- amorphous Sb23As19Se53S5: ML-r2SCAN+rVV10 (remark: a learned potential made the glass) E_form -0.10 eV/atom
- amorphous Hf–H (79 at.% Hf and 21 at.% H, 1.854 g/cm3): ML-r2SCAN+rVV10 (remark: a learned potential made the glass) E_form -0.10 eV/atom
- amorphous Ti0.47Ta0.32La0.21Ox: ML-r2SCAN+rVV10 (remark: a learned potential made the glass) E_form -3.34 eV/atom
- amorphous Au55Si45 oxide: ML-r2SCAN+rVV10 (remark: a learned potential made the glass) E_form -1.91 eV/atom
- amorphous Ni–Ge (71 at.% Ni and 29 at.% Ge): ML-r²SCAN (remark: a learned potential made the glass) E_form -0.19 eV/atom
- amorphous Ag–Sb–Se (27 at.% Ag, 50 at.% Sb and 23 at.% Se): ML-r2SCAN+rVV10 (remark: a learned potential made the glass) E_form 0.02 eV/atom
- amorphous Sn0.46Zn0.39Hf0.15Ox: ML-r2SCAN+rVV10 (remark: a learned potential made the glass) E_form -2.04 eV/atom
- amorphous yttrium lanthanum oxide (La/(Y+La) = 0.17): ML-r2SCAN+rVV10 (remark: a learned potential made the glass) E_form -3.76 eV/atom